According to ML-r2SCAN with HSE06 band edges, an Al atom occupying a Mg lattice site in Mg3WO6 in No. 148 (remark: further charges may be stable) has a transition level above valence band (+1/0) of 3.81 eV. At the ML-HSE06 hybrid DFT level, P vacancy in Ge2SiP3 in C2/m (remark: further charges may be stable) shows a transition level above valence band (+1/0) of 0.18 eV. At the ML-HSE06 hybrid DFT level, an In atom occupying a Ge lattice site in MgGeSb2 in No. 122 (remark: further charges may be stable) shows a transition level above valence band (+1/0) of 0.01 eV. According to ML-HSE06 hybrid DFT, the Ti vacancy in MgTiO3 in No. 167 (remark: further charges may be stable) has a transition level above valence band (+1/0) of 1.52 eV.